Neural-network predictions for possibly hypothetical materials (not simulated directly):

ML-r2SCAN+U and PBEsol+U run on MnPtO3 [Pc] finished: electronic contribution to the dielectric constant = 13.2